Learned estimates of DFT results for real and hypothetical materials.

crystal & symmetry & functional & K [GPa] \\
\hline
Ra$_{4}$Eu$_{3}$GdF$_{20}$ & R3m & ML-DFT-r2SCAN & 75 \\
Ho$_{4}$Te & Pm$\bar{3}$m & ML-r2SCAN+rVV10 & 53 \\
Ca$_{2}$Nb$_{2}$GeH$_{2}$O$_{10}$ & P$\bar{3}$m1 & ML-r2SCAN+rVV10 & 88 \\
CrTc$_{2}$H$_{2}$Br$_{5}$Cl$_{12}$ & P1 & ML-r2SCAN+rVV10 & 12 \\
MgScH$_{4}$ & P$\bar{1}$ & ML-r2SCAN+U & 64 \\
LaScPt$_{4}$Se$_{2}$ & P$\bar{6}$m2 & ML-DFT-r2SCAN & 124 \\
V$_{2}$CrSn & P4/mmm & ML-DFT-r2SCAN & 103 \\
C$_{32}$H$_{24}$N$_{2}$Te$_{14}$Rh$_{2}$ & P$\bar{1}$ & ML-r2SCAN+rVV10 & 14 \\
PrCoIn5 & P4/mmm & ML-DFT-r2SCAN & 69 \\
SnZn$_{11}$Al & Pbca & ML-DFT-r2SCAN & 80 \\
Ca14Cr5H2N3O12 & R-3 & ML-DFT-r2SCAN & 102 \\
Sc$_{2}$Al$_{3}$Co$_{3}$B$_{15}$C & C2 & ML-DFT-r2SCAN & 218 \\
Sr$_{3}$YAg$_{2}$Sb$_{6}$Rh$_{8}$ & P4/mbm & ML-DFT-r2SCAN & 106 \\
FrLi(NH$_{2}$)$_{2}$ & P6$_{2}$22 & ML-DFT-r2SCAN & 21 \\
ordered Ba$_{2.5}$Ca$_{0.5}$Sb$_{2}$ & C2/m & ML-r2SCAN+rVV10 & 25 \\
Hf3H8CaNO7P & P21 & ML-r2SCAN+rVV10 & 67 \\
BaSr$_{3}$Ca$_{3}$Zn$_{9}$O$_{16}$ & Ccc2 & ML-r2SCAN+rVV10 & 107 \\
Ca$_{2}$Al$_{5}$Fe$_{8}$Cu$_{4}$ & P6$_{3}$ & ML-DFT-r2SCAN & 99 \\
Ca$_{3}$WMo$_{4}$ & P4/mmm & ML-DFT-r2SCAN & 56 \\
TiScRh$_{4}$ & C2/m & ML-DFT-r2SCAN & 205 \\
K$_{4}$Ra$_{4}$PN$_{3}$ & Fmm2 & ML-r2SCAN+rVV10 & 21 \\
CaHfZrIr$_{2}$ & I$\bar{4}$m2 & ML-DFT-r2SCAN & 129 \\
AgGaBr$_{3}$ & P2$_{1}$/m & ML-r2SCAN+rVV10 & 15 \\
Pt$_{4}$Zn$_{7}$Ga & P$\bar{1}$ & ML-DFT-r2SCAN & 149 \\